Estimates, from a fitted model

ML-estimated energy of formation [eV/atom]
SmOF: -4.2
Sc$_{3}$Mn$_{2}$SbSe$_{2}$S$_{6}$: -1.4
NaCeICl$_{7}$: -1.6
Sc$_{3}$BN$_{4}$: -1.7
FeAl$_{4}$C$_{6}$S$_{17}$: -0.43
Li$_{2}$ZnF$_{4}$: -3.0
Fe$_{2}$Te: -0.09
B$_{4.222}$C$_{0.95}$N$_{0.05}$: -0.14
ZnB₂MoO₇: -2.2
NaYCl$_{4}$: -2.4
LaTbS$_{3}$ (Pnma): -2.4
O$_{9}$PRe$_{2}$: -1.8
Ca8Sm2Pd4O19: -2.5
MgC2O4 (Fd-3m): -1.9
HoFeTe$_{3}$ (Pnma): -0.8
Na2SnBr6: -1.3
Br$_{20}$Mo$_{3}$Pd: -0.52
HfAl$_{0.5}$Zn$_{2.5}$: -0.35
P$_{2}$CO$_{3}$: -1.3
KCl$_{2}$: -1.5
Ce2VO3: -3.1
Co$_{3}$Ga: -0.17
La$_{2}$GeCl$_{2}$: -2.0
ZrNa$_{2}$As$_{4}$O$_{13}$: -2.0
Pb$_{2}$Nb$_{2}$O$_{7}$: -2.3
Sm3AlMoO9: -3.3
ZnH2I2O: -0.9
MgAl$_{2}$Ni: -0.38
Na2TlTe2 (I4/mmm): -0.70
IrSe$_{3}$: -0.40
Eu$_{5}$Hf$_{2}$: -0.03
Ce₆TmSe₄F₁₃: -3.8